Throughout this document, values are a machine-learned model's estimates of what the named functional would produce, not calculations or measurements. Some random noise has been added.

In this work, the complex binding energy (positive if bound) for neutral defects for the Pd-Zn pair (Pd(i)–Zn(Si)) in zinc blende Si0.5Ge0.5 (F-43m, no. 216, ordered arrangement of the alloy atoms) at the estimated DFT-HSE06 level is 1.7 eV.
Density functional theory with estimated DFT-HSE06 puts the cluster binding energy (isolated neutral vacancy and dopants minus the neutral cluster) for a cluster of two Ge and two Sb substituted next to a vacancy in diamond cubic silicon (Fd$\bar{3}$m) at 3.85 eV.
Modelling Mn_Si-Pt_Ge in zinc-blende Si0.5Ge0.5 (ordered alloy phase) with estimated DFT-HSE06, one finds that the binding energy (positive if they attract) (between neutral defects) is 0.7 eV.
The estimated DFT-HSE06 data give the E_b (positive if bound) for neutral defects for the Cu_i-Ru_i associate in elemental silicon as 0.9 eV.
Method: estimated DFT-HSE06; property: interstitial trapping energy (energy before capture minus energy after, neutral charge states throughout); structure: a single B interstitial bound to the GaV complex in diamond cubic Si (Fd-3m); value: about 6.54 eV.
The estimated DFT-HSE06 binding energy (neutral defects, energy cost of separating the pair) for a complex of a substitutional Sn atom and a substitutional Mn atom (Sn_Ge–Mn_Ge) in diamond-cubic Ge is 0.35 eV.
If estimated DFT-HSE06 is used for a complex of one vacancy and one In and two Mg on adjoining lattice sites in diamond cubic Si, the resulting overall cluster binding energy (all species neutral, positive when more stable than the fully separated parts) is 4.7 eV.
The pairing energy (positive = bound) for neutral defects for the (C<sub>i</sub> + Na<sub>i</sub>) complex in diamond cubic Si (No. 227), according to estimated DFT-HSE06, is 1.3 eV.
In the case of a pair made of Br incorporated on the Si sublattice and Re incorporated on the Ge sublattice in zincblende Si0.5Ge0.5 (No. 216, ordered alloy structure), the binding energy (positive if they attract) (between neutral defects) from estimated DFT-HSE06 is 1.44 eV.
As for Ag on Ge's site next to Ba on Ge's site in diamond-cubic Ge (Fd-3m), the association energy (energy released on pairing) for neutral pair from neutral constituents with estimated DFT-HSE06 comes out at 1.9 eV.
